Machine-learning estimates, not calculations

* Al2O3 (space group R-3c), +2 state of diffusing C interstitials, corundum: surrogate r2SCAN activation energy for migration 3.14 eV
* ZrO2 (space group P21/c), Cd(Zr) diffusing via V(Zr) [-6], monoclinic: ML-estimated HSE06 energy barrier for diffusion (excluding formation) 2.27 eV
* SiC (space group P63mc), nitrogen migration by the interstitial mechanism, 4H, charge +1: ML-r2SCAN energy barrier for diffusion (excluding formation) 2.43 eV